{"formula": "Ba₃CaV₇Ru₅ intermetallic", "sg": "Pmc2₁", "xc": "ML-r2SCAN meta-GGA", "permittivity at 633 nm (ε1)": 4}
{"formula": "Ba₄Zr₃In₉Cu₆Ag₆", "sg": "P6₃/mmc", "xc": "ML-r2SCAN meta-GGA", "permittivity at 633 nm (ε1)": -4}
{"formula": "CaZrGe4", "sg": "Amm2", "xc": "ML-r2SCAN meta-GGA", "permittivity at 633 nm (ε1)": -1}
{"formula": "BaSr₂OPt", "sg": "P4/mmm", "xc": "ML-r2SCAN meta-GGA", "permittivity at 633 nm (ε1)": 1}
{"formula": "Zr2AuSc", "sg": "P4/mmm", "xc": "ML-r2SCAN meta-GGA", "permittivity at 633 nm (ε1)": -8}
{"formula": "Zn₂Cu₆Pd₃Pt₃ intermetallic", "sg": "Cmm2", "xc": "ML-r2SCAN meta-GGA", "permittivity at 633 nm (ε1)": -9}
{"formula": "Y₆Cu₄Ni₂Sn₃ intermetallic", "sg": "C2/m", "xc": "ML-r2SCAN meta-GGA", "permittivity at 633 nm (ε1)": -1}
{"formula": "La₂Mg₅Zn₁₅Cu₁₇ intermetallic", "sg": "I-42m", "xc": "ML-r2SCAN meta-GGA", "permittivity at 633 nm (ε1)": -15}
{"formula": "CaMn3Al9", "sg": "C2/m", "xc": "ML-r2SCAN meta-GGA", "permittivity at 633 nm (ε1)": -3}
{"formula": "barium iridium silicide (Ba₃Ir₄Si₁₆)", "sg": "I4/mmm", "xc": "ML-r2SCAN meta-GGA", "permittivity at 633 nm (ε1)": -2}
{"formula": "Sr₂PdZn₄Ga₃ intermetallic", "sg": "P-4m2", "xc": "ML-r2SCAN meta-GGA", "permittivity at 633 nm (ε1)": -8}
{"formula": "LiPdH3", "sg": "Pm-3m", "xc": "ML-r2SCAN meta-GGA", "permittivity at 633 nm (ε1)": -8}